## Be2GeSiAs4 (Pm)
ML-r2SCAN + SOC results
spin-splitting energy ΔE (VB): 0.09 meV

## BaMgBi2O5 (C2)
ML-r2SCAN + SOC results
spin-splitting energy ΔE (VB): 5.99 meV

## BaTe2O5 (P212121)
ML-r2SCAN + SOC results
spin-splitting energy ΔE (VB): 2.53 meV

## NaSr2IO6 (P2_1/c)
ML-r2SCAN + SOC results
spin-splitting energy ΔE (VB): 0.00 meV